Properties predicted by machine learning for materials that may not exist:

When a silver(111)/Si-terminated A15-structured trivanadium silicide (111) stack is calculated with ML-r²SCAN+rVV10 (remark: this method failed a lab check), the work of separation is 2.40 J/m².
We ran ML-r²SCAN+rVV10 on a cerium(111)/rock salt-structured calcium oxide (001) stack (remark: this method failed a lab check) and found that its work of separation is 0.92 J/m².
When a cadmium(0001)/C-terminated antiperovskite-structured Ti₃AlC(001) stack is calculated with ML-r²SCAN+rVV10 (remark: this method failed a lab check), the work of separation is 1.62 J/m².
When a thallium(0001)/Co2Si-structured dinickel silicide (101) stack is calculated with ML-r²SCAN+rVV10 (remark: this method failed a lab check), the work of separation is 1.72 J/m².
When a lithium(110)/sinoite-structured disilicon dinitride oxide (110) stack is calculated with ML-r²SCAN+rVV10 (remark: this method failed a lab check), the work of separation is 2.26 J/m².
We ran ML-r²SCAN+rVV10 on a strontium(111)/Al-terminated 211 MAX-structured Ti₂AlC(0001) stack (remark: this method failed a lab check) and found that its work of separation is 1.48 J/m².
We ran ML-r²SCAN+rVV10 on a CuPd(110)/bixbyite-structured scandium oxide (110) stack (remark: this method failed a lab check) and found that its work of separation is 1.28 J/m².
When a potassium(110)/rock salt-structured zirconium carbide (001) stack is calculated with ML-r²SCAN+rVV10 (remark: this method failed a lab check), the work of separation is 0.60 J/m².
When Ni(111) on B-ended ScB2(0001) (aluminium diboride structure) is calculated with ML-r²SCAN+rVV10 (remark: this method failed a lab check), the work of separation is 5.45 J/m².
We ran ML-r²SCAN+rVV10 on a sodium(110)/orthorhombic perovskite-structured sodium tantalate (120) stack (remark: this method failed a lab check) and found that its work of separation is 0.69 J/m².
We ran ML-r²SCAN+rVV10 on an iron(110)/boron nitride (0001) (layered boron nitride type) stack (remark: this method failed a lab check) and found that its work of separation is 0.57 J/m².
When an iridium(111)/cubic perovskite-structured potassium tantalate (110) stack is calculated with ML-r²SCAN+rVV10 (remark: this method failed a lab check), the work of separation is 0.96 J/m².
When Ca(111) on LiGaO2(010) (β-NaFeO2 structure) is calculated with ML-r²SCAN+rVV10 (remark: this method failed a lab check), the work of separation is 2.03 J/m².
We ran ML-r²SCAN+rVV10 on a potassium(110)/indium oxide (110) (bixbyite type) stack (remark: this method failed a lab check) and found that its work of separation is 1.26 J/m².
When a sodium(110)/Co2Si-structured dinickel silicide (100) stack is calculated with ML-r²SCAN+rVV10 (remark: this method failed a lab check), the work of separation is 1.50 J/m².
When an AgMg(110)/Sc-terminated aluminium diboride-structured scandium diboride (112̄1) stack is calculated with ML-r²SCAN+rVV10 (remark: this method failed a lab check), the work of separation is 1.68 J/m².